Neural-network predictions for real and hypothetical materials (not simulated directly).

ML-DFT (r2SCAN) run on tetragonal Ag1 Hf4 In5(112) (space group P4/mmm, #123) finished: surface energy = 1.22 J/m2
ML-DFT (r2SCAN) run on Ag alloyed with H (T = 750 K) finished: free energy of segregation to grain boundaries = 0.01 eV
ML-DFT (r2SCAN) run on orthorhombic Nd3 O7 Sb1(001) (space group Cmcm, #63) finished: surface energy = 1.32 J/m2
ML-DFT (r2SCAN) run on stack with a mixed oxide of lutetium (75%) and vanadium (25%) between amorphous SiO2 and amorphous HfO2 (remark: a learned potential made the glass; this method failed a lab check; the HfO2 is largely crystalline) finished: threshold shift = -0.171 V
ML-r²SCAN+rVV10 run on tetragonal Sn(101)/orthorhombic Al4CO4(110) interface (remark: this method failed a lab check) finished: work of separation = 0.71 J/m²
ML-DFT (r2SCAN) run on VSn2 deposited on ZnTe(110) finished: interface energy = 0.74 J/m²
ML-r²SCAN+rVV10 run on orthorhombic WP2(010)/trigonal HfSe2(0001) interface (remark: this method failed a lab check) finished: work of separation = 0.28 J/m²
ML-DFT (r2SCAN) run on Na on AlN(0001) finished: interface energy = 1.77 J/m²
ML-DFT (r2SCAN) run on monoclinic Cu1 Sc1 Zn3 (space group P2_1/m, #11) finished: predicted band gap = 0.00 eV
ML-r²SCAN+rVV10 run on hexagonal Pt2B(10-10)/body-centered cubic W(110) interface (remark: this method failed a lab check) finished: work of separation = 4.70 J/m²
ML-r²SCAN+U+rVV10 run on tetragonal O5 Sn3 V1 (space group P4mm, #99) finished: bulk modulus = 56 GPa
ML-DFT (r2SCAN) run on YNbSi (space group P4/nmm), (001) surface finished: work function = 2.51 eV
ML-r²SCAN+rVV10 run on tetragonal Bi2 Mg2 Sr1 (space group I4/mmm, #139) finished: mean electron effective mass = 0.31 m_e
ML-r²SCAN with HSE06 band edges run on ZrNi2Si2 deposited on α-Ga2O3(11-20) (remark: this method failed a lab check) finished: electron barrier = 0.18 eV
ML-r²SCAN on a learned potential's paths run on hexagonal Ba1 Mn2 Zn9 (space group P6/mmm, #191), Ba diffusion via vacancies, path: the easiest finished: migration barrier = 1.78 eV
ML-DFT (r2SCAN) run on monoclinic Ca3 Cu1 Ge1 Rh7 (space group Cm, #8), neutral Cu monovacancy, Cu-rich finished: formation energy = 1.11 eV
ML-r²SCAN+rVV10 with HSE06 band edges run on cubic GaAs(110)/trigonal CaZn2As2(0001) interface finished: valence offset (film less substrate) = -0.29 eV
ML-DFT (r2SCAN) run on trigonal Ca5 Pt1 Rh1 (space group P3_212, #153) finished: predicted band gap = 0.00 eV
ML-DFT (r2SCAN) run on body-centered cubic strontium, S in dilute solid solution finished: heat of solution from its element = -2.69 eV
ML-r²SCAN+rVV10 run on amorphous (Ta2O5)0.5(Bi2O3)0.139(TiO2)0.23(PbO)0.131 (remark: a learned potential made the glass) finished: Young's modulus = 78 GPa
ML-DFT (r2SCAN) run on AuCu3 deposited on AlSb(001) finished: interface energy = 0.61 J/m²
ML-r²SCAN+rVV10 run on P-3m1 ZrS2(0001) on Pm-3m Na3OCl(100) (remark: this method failed a lab check) finished: work of separation = 0.62 J/m²
ML-r²SCAN+rVV10 run on tetragonal CoGa3(111)/cubic Laves phase YRh2(110) interface (remark: this method failed a lab check) finished: work of separation = 3.59 J/m²
ML-hybrid DFT (HSE06) run on rhombohedral As4 Ga4 S1 Zn1 (space group R3m, #160), Si replacing Ga (remark: further charges may be stable) finished: transition level above valence band (+1/0) = 1.46 eV